Approximate values: calculated results with some random noise added.

For a system consisting of Li as an interstitial at the interface of Si on Si0.75Ge0.25(001) (0.83×10¹⁴ per cm²) (remark: the alloy is an ordered stand-in), the approximate DFT-r2SCAN ΔE_seg (Si0.75Ge0.25 bulk → interface) is about 0.0 eV.
In approximate DFT-r2SCAN, the solute segregation energy ΔE_seg referenced to a bulk-like site in Si associated with substitutional N on Ge or Si sites at the Si/Si0.75Ge0.25(001) heterointerface (0.83×10¹⁴ per cm²) (remark: another sort of site lies lower; the alloy is an ordered stand-in; a nearly equal site gives another shift) is about -0.06 eV.
System: As in place of Ge or Si at the interface of Si0.5Ge0.5 on Si(111) (0.65×10¹⁴ per cm²) (remark: the alloy is an ordered stand-in); functional: approximate DFT-r2SCAN; ΔE_seg (Si0.5Ge0.5 bulk → interface): about 0.0 eV.
The ΔE_seg (In0.25Ga0.75As bulk → interface) that approximate DFT-r2SCAN assigns to H_i at the In0.25Ga0.75As/GaAs(001) heterointerface (1.56×10¹⁴ per cm²) is about -0.03 eV.
As for Te in place of As at the interface of Al0.25Ga0.75As on GaAs(001) (0.78×10¹⁴ per cm²), the ΔE_seg (Al0.25Ga0.75As bulk → interface) with approximate DFT-r2SCAN comes out at -0.02 eV.
Density functional theory with approximate DFT-HSE06 puts the ΔE_seg (GaP bulk → interface) for interstitial Br at the GaP/Si(001) interface (1.69×10¹⁴ per cm²) at -0.47 eV.
This section concerns Sc in place of Ga or In at the interface of In0.25Ga0.75As on GaAs(001) (1.56×10¹⁴ per cm²), whose ΔE_seg (In0.25Ga0.75As bulk → interface) in approximate DFT-HSE06 is about -0.04 eV.
With approximate DFT-r2SCAN, the ΔE_seg (In0.5Ga0.5As bulk → interface) for a substitutional Sb impurity (As or P site) at the In0.5Ga0.5As/InP(001) interface (0.72×10¹⁴ per cm²) is 0.0 eV.
The solute segregation energy ΔE_seg referenced to a bulk-like site in Si that approximate DFT-r2SCAN assigns to interstitial Cu at the Si0.75Ge0.25/Si(001) interface (1.69×10¹⁴ per cm²) (remark: the alloy is an ordered stand-in) is -0.01 eV.
For Br as an interstitial at the interface of Ge on Si(110) (1.59×10¹⁴ per cm²) (remark: another sort of site lies lower), approximate DFT-HSE06 gives the solute segregation energy ΔE_seg referenced to a bulk-like site in Si as -0.3 eV.
